Estimates, from a fitted model

For each compound: ML-estimated refraction index; ML-estimated band gap [electron-volts]; ML-estimated volume per atom [Å³ per atom]; ML-estimated total thermal conductivity [W/(cm K)]
triclinic Ag2CoP2O7 (P-1, triclinic): 1.8, 3.39, 11.99, 0.0128
SnBe2O4: 1.8, 4.87, 9.38, 0.139
LiPSi2O6: 1.6, 7.50, 11.96, 0.0336
Fe2O4Ru: 2.6, 0.60, 10.43, 0.055
ZnH4NCl3: 1.6, 5.82, 15.39, 0.0107
orthorhombic Nd0.95Pr0.05ScO3 (Pnma, orthorhombic): 2.1, 5.56, 12.97, 0.0301
Al2InSb3: 3.5, 1.36, 30.5, 0.073
NiH6N2Cl2: 1.7, 3.59, 10.78, 0.0219
In4SmCr3O12: 2.2, 2.64, 11.27, 0.0283
AuCu2V2LaO10: 2.1, 1.93, 13.49, 0.0171
La0.04O3Sc1.96: 2.0, 5.99, 11.98, 0.102
LiSrAsO4: 1.7, 5.44, 13.36, 0.0263
Cs2H4WO6: 1.6, 4.63, 15.66, 0.0078
Mg5B3ClO9: 1.6, 6.28, 10.73, 0.0403
Ga0.9Al0.1N: 2.3, 3.55, 11.42, 0.320
FI: 2.1, 2.18, 25.2, 0.0121